Neural-network predictions for materials that may not exist:

crystal, space group, system, method, remark, result
Cd1 Ga1 In1 Te4, "I-4, #82", -, ML-r2SCAN, -, K0 27.5 GPa
Au1 Hf1 Zn2, "F-43m, #216", -, ML-r2SCAN, -, formation energy from the elements -0.29 eV per atom
Hf3NbC2N2, R-3m, (01-18) surface, ML-RPBE, -, DFT-RPBE adsorption energy E_ads of H -0.18 eV
K1 Lu1 O3, "P-31c, #163", -, ML-HSE06, -, estimated electronic band gap 5.01 eV
Ba1 Fe2 La2 S3 Te4, "Pnma, #62", -, ML-r2SCAN and r2SCAN+rVV10, -, high-frequency dielectric constant 10.7
P4mm PbTiO3(210) on P-43m Cu3TaS4(110), -, -, ML-r2SCAN+rVV10 with HSE06 band edges, -, VBM of PbTiO3 relative to Cu3TaS4 -0.71 eV
interface of InGaAs (31.25% In) with AlAsSb (56.25% Sb) on a (001) GaAs substrate, -, -, ML-HSE06 with spin–orbit coupling, this method failed a lab check, CBM of AlAs0.4375Sb0.5625 relative to In0.3125Ga0.6875As 0.33 eV
Al1 F6 K1 Mg1, "P-31c, #163", -, ML-r2SCAN, -, formation energy from the elements -3.71 eV per atom
LiBrO3 in bilayer form, -, -, ML-r2SCAN+rVV10, this method failed a lab check, work of separation 0.334 J m⁻²
Co2 Ru4 S1 Sn1, "P-6m2, #187", -, ML-r2SCAN, -, intraband plasma frequency 3.63 eV
largely disordered Al3Pt on amorphous Al2O3 with 4.5 O/nm² between them, -, -, ML-r2SCAN, a learned potential made the glass, ideal work of separation with unrelaxed surfaces 2.72 J m⁻²
interface of LaAl0.25Y0.75O3 with Ba0.5Sr0.5ZrO3 on a (001) PrScO3 substrate, -, -, an ML model of a dielectric-dependent hybrid with spin–orbit coupling, this method failed a lab check, CBM of Ba0.5Sr0.5ZrO3 relative to LaAl0.25Y0.75O3 -1.70 eV
Nb6 W7, "R-3m, #166", -, ML-PBEsol, -, G 91 GPa
P63/mmc MoTe2(0001) on R-3m LaCuO2(11-20), -, -, ML-r2SCAN+rVV10 with HSE06 band edges, -, VBM of MoTe2 relative to LaCuO2 0.12 eV
amorphous N61Au33Ti6, -, -, ML-r2SCAN, a learned potential made the glass, volumetric mass density 8.64 g/cm3
F6 In1 Lu1 V1, "P312, #149", "(0001) surface, from the bulk band edges", ML-HSE06, -, VBM depth below vacuum 4.87 eV
Au9 Rh1 Y5, "I4, #79", (110) surface, ML-r2SCAN, -, surface energy γ 1.07 J m⁻²
Pd1 Si3 Ti5, "P6_3/mcm, #193", (11-22) surface, ML-PBEsol, -, surface energy γ 2.16 J m⁻²
Bi(01-12)/GaSb(110) stack, -, -, ML-r2SCAN+rVV10 with HSE06 band edges, this method failed a lab check, Schottky barrier to the conduction band 0.62 eV
In4Ga5Sn2, P2/m, (111) surface, ML-RPBE, -, DFT-RPBE adsorption energy E_ads of C 3.76 eV
1L WSe2 in contact with WSi2(110), -, -, ML-r2SCAN+rVV10, -, work of separation without relaxation 0.67 J m⁻²
Co4Ge3Sb6Se3, R-3, -, ML-HSE06, -, estimated electronic band gap 0.86 eV
1L MoS2 in contact with Ni(110), -, -, ML-r2SCAN+rVV10 with HSE06 band edges, this method failed a lab check, Schottky barrier to the conduction band 0.77 eV
LaPb3 contact on SiGe(001), -, -, ML-r2SCAN with HSE06 band edges, this method failed a lab check, Schottky barrier to the conduction band 0.39 eV